Calculated results with some random noise added

monoclinic ZrO2 (P21/c), single O vacancy next to one Cl atom in place of a host O atom / approximate HSE06 / transition level for -1/-2 relative to the VBM: 5.24 eV
theta-Al2O3, Hf on the Al site next to Si replacing an Al atom / approximate HSE06 / ε(-1/-2) − E_V: 6.8 eV
monoclinic HfO2, nearest-neighbour pair of Si occupying one Hf site and one Zr atom in place of a host Hf atom / approximate HSE06 / ε(0/-1) referenced to the valence band edge: 4.81 eV
wurtzite GaN, interstitial Ga / approximate HSE06 / transition level above valence band (+2/+1): 1.99 eV
germanium, extra, interstitial Li atom beside C replacing a Ge atom / approximate HSE06 (remark: the host may rearrange around C_Ge–Li_i(-1); at or just beyond a band edge in HSE06) / ε(+1/-1) − E_V: 1.31 eV
rhombohedral LaAlO3, nearest-neighbor pair of an Al vacancy and Sr in place of one La atom / approximate HSE06 (remark: the host may rearrange around Sr_La–v_Al(+1); a lower state of Sr_La–v_Al(+1) may be missing; the host may rearrange around Sr_La–v_Al(0)) / position of the +1/0 level above the VBM: 0.31 eV
C (Fd-3m), N_C-O_C pair / approximate HSE06 / ε(0/-1) above the valence band maximum: 3.76 eV
beta-Si3N4 (P63/m), Al_Si-B_Si complex / approximate HSE06 (remark: the host may rearrange around Al_Si–B_Si(+1)) / energy of the +1/0 transition above the valence band top: -0.02 eV
zinc-blende GaAs, Ga_As-O_As pair / approximate HSE06 / 0/-1 charge-state transition energy above the VBM: 0.39 eV
zircon (ZrSiO4), La on Zr's site / approximate HSE06 / 0/-1 ionization level above the VBM: 0.63 eV
2H-WS2 (P63/mmc), substitutional Cl on the S sublattice / approximate HSE06 (remark: at or just beyond a band edge in HSE06) / 0/-1 thermodynamic level (from VBM): 1.84 eV
HfZrO4 (Pc), one H atom in an interstitial position with a vacant O site as its nearest neighbour, an ordered alloy / approximate HSE06 (remark: the atom fills the vacancy) / E(+3/+1) − E_VBM: 2.41 eV